ML estimates

YSF(10-10) deposited on TaON(111) by ML-r²SCAN+rVV10 with HSE06 band edges → valence offset (film less substrate) 0.42 eV
AlF₃(01-12) deposited on rhombohedral BaTiO₃(11-20) by ML-r²SCAN+rVV10 with HSE06 band edges → valence offset (film less substrate) -3.35 eV